Estimates for ideal, clean interfaces

[ML-r2SCAN+rVV10] orthorhombic V₂C(110)/tetragonal PdHg(111) interface: ideal work of separation = 3.92 J m-2
[ML-r2SCAN+rVV10] monoclinic Ir₄Si₅(001)/cubic ThN(100) interface: ideal work of separation = 2.67 J m-2
[ML-r2SCAN+rVV10] AlB2-type ThNi₂(101̄1)/orthorhombic Sr₂PdO₃(001) interface (remark: this method failed a lab check: work of separation): ideal work of separation = 1.44 J m-2
[ML-r2SCAN+rVV10] tetragonal Ti₅Si₄(001)/tetragonal BaHfN₂(001) interface (remark: this method failed a lab check: work of separation): ideal work of separation = 1.42 J m-2
[ML-r2SCAN+rVV10] cubic Fe(100)/cubic InP(100) interface (remark: this method failed a lab check: work of separation): ideal work of separation = 2.98 J m-2
[ML-r2SCAN+rVV10] tetragonal Cr₅B₃(001)/ZrSi2-type HfGe₂(001) interface: ideal work of separation = 4.25 J m-2
[ML-r2SCAN+rVV10] TiSi₂(021) (Cmcm)/cubic YIr₂(110) interface: ideal work of separation = 4.51 J m-2
[ML-r2SCAN+rVV10] cubic SrTiO₃(100)/cubic Ba₂MgWO₆(100) interface: ideal work of separation = 2.96 J m-2
[ML-r2SCAN+rVV10] antiperovskite Ti₃InN(111)/orthorhombic InS(101) interface (remark: this method failed a lab check: work of separation): ideal work of separation = 2.71 J m-2
[ML-r2SCAN+rVV10] defect chalcopyrite ZnAl₂Te₄(100)/hexagonal WSe₂(0001) interface: ideal work of separation = 0.19 J m-2
[ML-r2SCAN+rVV10] cubic Laves phase YPt₂(110)/perovskite CaSnO₃(100) interface (remark: this method failed a lab check: work of separation): ideal work of separation = 2.61 J m-2
[ML-r2SCAN+rVV10] R-3c IrF3(10-14) on R-3m BaTiF6(01-12): ideal work of separation = 2.02 J m-2
[ML-r2SCAN+rVV10] P3121 BeF2(10-10) on R-3m Bi4Te3(10-14): ideal work of separation = 0.57 J m-2
[ML-r2SCAN+rVV10] tetragonal LaOBr(001)/chalcopyrite MgGeAs₂(001) interface: ideal work of separation = 0.38 J m-2
[ML-r2SCAN+rVV10] C49 ZrSi₂(010)/cubic TlBr(110) interface (remark: this method failed a lab check: work of separation): ideal work of separation = 1.18 J m-2
[ML-r2SCAN+rVV10] Pa-3 PdAs2(110) on R-3m RbNdS2(10-14) (remark: this method failed a lab check: work of separation): ideal work of separation = 0.54 J m-2
[ML-r2SCAN+rVV10] bcc Nb(111)/monoclinic LaNbO₄(221̄) interface (remark: this method failed a lab check: work of separation): ideal work of separation = 2.03 J m-2
[ML-r2SCAN+rVV10] monoclinic TaTe₂(201̄)/tetragonal CuMnAs(100) interface: ideal work of separation = 0.97 J m-2
[ML-r2SCAN+rVV10] R32 Ni3Se2(10-11) on P6/mmm YSi2(10-11): ideal work of separation = 1.29 J m-2
[ML-r2SCAN+rVV10] hexagonal Dy(0001)/hexagonal VP(101̄0) interface: ideal work of separation = 3.21 J m-2
[ML-r2SCAN+rVV10] Pm-3m BaSnO3(100) on P4/nmm BiOI(001): ideal work of separation = 0.38 J m-2
[ML-r2SCAN+rVV10] face-centered cubic Ni(100)/tetragonal ZrSiS(001) interface: ideal work of separation = 2.66 J m-2
[ML-r2SCAN+rVV10] cuprite Cu₂O(111)/cubic Rb₂Te(111) interface: ideal work of separation = 1 J m-2
[ML-r2SCAN+rVV10] P4/nmm LaCuOS(102) on F-43m ZnSe(110): ideal work of separation = 0.79 J m-2
[ML-r2SCAN+rVV10] Fm-3m ScS(100) on Cmcm LaRh(010): ideal work of separation = 0.83 J m-2
[ML-r2SCAN+rVV10] orthorhombic Cu₃Ge(100)/cubic NiAl(111) interface: ideal work of separation = 3.07 J m-2
[ML-r2SCAN+rVV10] tetragonal TiAl(110)/tetragonal CaO₂(001) interface (remark: this method failed a lab check: work of separation): ideal work of separation = 8.03 J m-2
[ML-r2SCAN+rVV10] P63/mcm Zr5Al3C(10-10) on P4/nmm NdOBr(001) (remark: this method failed a lab check: work of separation): ideal work of separation = 0.45 J m-2
[ML-r2SCAN+rVV10] α-V₃S(110)/cubic AlSb(100) interface (remark: this method failed a lab check: work of separation): ideal work of separation = 1.82 J m-2
[ML-r2SCAN+rVV10] orthorhombic GaO₂H(100)/cubic ZrO₂(110) interface: ideal work of separation = 1.33 J m-2
[ML-r2SCAN+rVV10] cubic LuMg(110)/hexagonal MnTe(101̄2) interface (remark: this method failed a lab check: work of separation): ideal work of separation = 1.6 J m-2
[ML-r2SCAN+rVV10] cubic VH₂(111)/rhombohedral PtTe(0001) interface: ideal work of separation = 0.9 J m-2